{"formula": "trigonal CaSb2O6", "sg": "#162", "case": "F replacing O", "xc": "ML-HSE06 hybrid DFT", "remark": "further charges may be stable", "acceptor ionization energy (−1/0) [eV]": 4.2}
{"formula": "tetragonal CrMgN2", "sg": "#141", "case": "native N interstitial", "xc": "ML-r2SCAN with HSE06 band edges", "remark": "further charges may be stable", "acceptor ionization energy (−1/0) [eV]": 1.0}
{"formula": "monoclinic SnSe2", "sg": "#14", "case": "Ni replacing Sn", "xc": "ML-HSE06 hybrid DFT", "remark": "further charges may be stable", "acceptor ionization energy (−1/0) [eV]": 0.7}
{"formula": "Ag3Sn2Ge3P6", "sg": "I-43m", "case": "Ag vacancy", "xc": "ML-DD-RSH-CAM", "remark": "further charges may be stable", "acceptor ionization energy (−1/0) [eV]": 0.0}
{"formula": "tetragonal Fe2Ca4BaO8", "sg": "#139", "case": "Ba on the Fe site", "xc": "ML-DD-RSH-CAM", "remark": "further charges may be stable", "acceptor ionization energy (−1/0) [eV]": 2.3}
{"formula": "orthorhombic SnCdAsP", "sg": "#24", "case": "Al replacing Sn", "xc": "ML-r2SCAN+rVV10 with HSE06 band edges", "remark": "further charges may be stable", "acceptor ionization energy (−1/0) [eV]": 0.0}
{"formula": "monoclinic Ba3P2Se8", "sg": "#14", "case": "Na replacing Ba", "xc": "ML-r2SCAN+rVV10 with HSE06 band edges", "remark": "further charges may be stable", "acceptor ionization energy (−1/0) [eV]": 0.3}
{"formula": "tetragonal Cu3Fe2Al3Ge3Te12Se3", "sg": "#82", "case": "missing Cu atom", "xc": "ML-HSE06 hybrid DFT", "remark": "further charges may be stable", "acceptor ionization energy (−1/0) [eV]": 0.1}
{"formula": "monoclinic LaAgSeS", "sg": "#9", "case": "missing Ag atom", "xc": "ML-r2SCAN+rVV10 with HSE06 band edges", "remark": "further charges may be stable", "acceptor ionization energy (−1/0) [eV]": 0.0}
{"formula": "tetragonal Sn2ZnBeAs4", "sg": "#82", "case": "Al replacing Sn", "xc": "ML-HSE06 hybrid DFT", "remark": "further charges may be stable", "acceptor ionization energy (−1/0) [eV]": 0.0}
{"formula": "hexagonal WSe2", "sg": "#194", "case": "Nb replacing W", "xc": "ML-HSE06 hybrid DFT", "remark": "further charges may be stable", "acceptor ionization energy (−1/0) [eV]": 0.1}
{"formula": "orthorhombic Sr3As4", "sg": "#43", "case": "Sn replacing As", "xc": "ML-HSE06 hybrid DFT", "remark": "further charges may be stable", "acceptor ionization energy (−1/0) [eV]": 0.7}
{"formula": "tetragonal Bi2DyO4I", "sg": "#123", "case": "N replacing O", "xc": "ML-r2SCAN with HSE06 band edges", "remark": "further charges may be stable; 4f levels left out", "acceptor ionization energy (−1/0) [eV]": 0.8}
{"formula": "CdCaZnP2", "sg": "Cmc21", "case": "Ni on Zn's site", "xc": "ML-DD-RSH-CAM", "remark": "further charges may be stable", "acceptor ionization energy (−1/0) [eV]": 0.8}
{"formula": "In2TeO4", "sg": "I4/m", "case": "N on O's site", "xc": "ML-HSE06 hybrid DFT", "remark": "further charges may be stable", "acceptor ionization energy (−1/0) [eV]": 0.7}
{"formula": "LiB13C2", "sg": "Imma", "case": "N on C's site", "xc": "ML-DD-RSH-CAM", "remark": "further charges may be stable", "acceptor ionization energy (−1/0) [eV]": 2.1}
{"formula": "monoclinic SrMgPO4F", "sg": "#15", "case": "Li replacing Mg", "xc": "ML-HSE06 hybrid DFT", "remark": "further charges may be stable", "acceptor ionization energy (−1/0) [eV]": 0.8}
{"formula": "orthorhombic Sc2CaS4", "sg": "#62", "case": "Fe replacing Ca", "xc": "ML-DD-RSH-CAM", "remark": "further charges may be stable", "acceptor ionization energy (−1/0) [eV]": 2.3}
{"formula": "monoclinic SnCdAg2SeS3", "sg": "#8", "case": "missing Ag atom", "xc": "ML-r2SCAN+rVV10 with HSE06 band edges", "remark": "further charges may be stable", "acceptor ionization energy (−1/0) [eV]": 0.1}
{"formula": "orthorhombic Al2MgO4", "sg": "#62", "case": "Al on the Mg site", "xc": "ML-HSE06 hybrid DFT", "remark": "further charges may be stable", "acceptor ionization energy (−1/0) [eV]": 6.3}
{"formula": "tetragonal RuAc2O5", "sg": "#87", "case": "Dy replacing Ru", "xc": "ML-HSE06 hybrid DFT", "remark": "further charges may be stable; 4f levels left out", "acceptor ionization energy (−1/0) [eV]": 0.6}
{"formula": "InAlTe3", "sg": "Cc", "case": "Mn on In's site", "xc": "ML-r2SCAN+rVV10 with HSE06 band edges", "remark": "further charges may be stable", "acceptor ionization energy (−1/0) [eV]": 0.3}
{"formula": "Be4SiC3", "sg": "R-3m", "case": "C vacancy", "xc": "ML-DD-RSH-CAM", "remark": "further charges may be stable", "acceptor ionization energy (−1/0) [eV]": 1.8}
{"formula": "monoclinic YOF", "sg": "#14", "case": "Sc replacing Y", "xc": "ML-HSE06 hybrid DFT", "remark": "further charges may be stable", "acceptor ionization energy (−1/0) [eV]": 6.0}
{"formula": "tetragonal ZnSm2BaO5", "sg": "#127", "case": "native O interstitial", "xc": "ML-HSE06 hybrid DFT", "remark": "further charges may be stable; 4f levels left out", "acceptor ionization energy (−1/0) [eV]": 1.8}
{"formula": "rhombohedral MnGeTe2", "sg": "#160", "case": "Sb replacing Mn", "xc": "ML-HSE06 hybrid DFT", "remark": "further charges may be stable", "acceptor ionization energy (−1/0) [eV]": 0.5}
{"formula": "BaGeSi3O9", "sg": "P-6c2", "case": "Fe on Ba's site", "xc": "ML-DD-RSH-CAM", "remark": "further charges may be stable", "acceptor ionization energy (−1/0) [eV]": 6.1}
{"formula": "monoclinic CoAg2SiTe2S2", "sg": "#5", "case": "Al replacing Si", "xc": "ML-r2SCAN+rVV10 with HSE06 band edges", "remark": "further charges may be stable", "acceptor ionization energy (−1/0) [eV]": 0.1}
{"formula": "C7H15N3O6", "sg": "P1", "case": "Hf on O's site", "xc": "ML-HSE06 hybrid DFT", "remark": "further charges may be stable", "acceptor ionization energy (−1/0) [eV]": 4.7}
{"formula": "orthorhombic BaSiN2", "sg": "#64", "case": "Ce replacing Ba", "xc": "ML-HSE06 hybrid DFT", "remark": "further charges may be stable", "acceptor ionization energy (−1/0) [eV]": 3.7}
{"formula": "Ti2PdRuAs2", "sg": "Pm", "case": "Pd vacancy", "xc": "ML-HSE06 hybrid DFT", "remark": "further charges may be stable", "acceptor ionization energy (−1/0) [eV]": 0.7}
{"formula": "tetragonal SnZnCu2Se4", "sg": "#82", "case": "Al replacing Sn", "xc": "ML-r2SCAN with HSE06 band edges", "remark": "further charges may be stable", "acceptor ionization energy (−1/0) [eV]": 0.0}